Machine-learning estimates for materials that may not exist (not first-principles results).

crystal & space group & theory & remark & result \\
\hline
Co3S4 & P63/m & ML-r2SCAN+rVV10 & - & shear modulus of elasticity 40.3 GPa \\
single-layer InSe/PdTe2 interface & - & ML-r2SCAN+rVV10 with HSE06 band edges & this method failed a lab check & Φ_Bn 0.66 eV \\